Estimates, from a fitted model

# ML-estimated static dielectric constant; ML-estimated bulk modulus B [gigapascals]; ML-estimated melting temperature [K]; ML-estimated average atomic volume [Å³]; ML-estimated fundamental band gap [eV]
LiS₃BiO₈ 18.3, 32.2, 751, 14.0, 3.55
Sr₂BeSi₂O₇ (No. 113) 7.9, 117, 1934, 12.8, 7.32
Sr₄YB₃O₁₀ 10.5, 79, 1825, 13.6, 6.01
RuSeO3 10.6, 82, 1032, 12.6, 1.79
Ba1.764H2.529I0.94Cl0.06 10.0, 25.9, 1095, 24, 3.06
Mn3Ag2C12N16 4.58, 27.7, 591, 17.0, 4.41
NiN2 12.8, 208, 1238, 8.3, 1.46
Sr₂ZnSi₁.₅Ge₀.₅O₇ 8.6, 102, 1794, 13.9, 5.76